| formula | method | remark | E_c(second layer) - E_c(first layer) [eV] |
|---|---|---|---|
| Ba0.5Pb0.5Zr0.5Sn0.5O3/BiGaO3 heterojunction, coherently strained to (001)-oriented SrHfO3 | an ML model of a dielectric-dependent hybrid+SOC | this method failed a lab check | -1.04 |